Estimates, from a fitted model

# ML-estimated band gap energy [eV]
Cs<sub>3</sub>DyBr<sub>6</sub>: 5.26
BiLaNO2: 1.53
Rb<sub>3</sub>Ta<sub>2</sub>AsSe<sub>11</sub>: 1.53
Gd3FeO6: 3.29
Nd<sub>2</sub>CdS<sub>4</sub>: 2.36
Lu0.76Nd0.24VO4: 3.61
Yb<sub>0.97</sub>Sr<sub>0.03</sub>Mg<sub>2</sub>Bi<sub>2</sub>: 0.23
ordered Mg<sub>0.5</sub>Cd<sub>0.25</sub>Hg<sub>0.25</sub>Te: 1.58
AgSbPbS<sub>2.09</sub>Se<sub>0.91</sub>: 1.30
Na0.99Cu0.01TaN2: 2.03
Sr<sub>2</sub>CdSb<sub>2</sub>: 0.90
KLuSe<sub>2</sub> (R-3m): 3.29
Cs<sub>6</sub>K<sub>2</sub>Se<sub>3</sub>I<sub>20</sub>: 1.33
TlAs<sub>3</sub>Pb<sub>0.75</sub>Ba<sub>0.25</sub>S<sub>6</sub>: 1.79
Dy2Ba0.02Sr0.98Al2O7: 6.03
In4H6C3I6: 2.32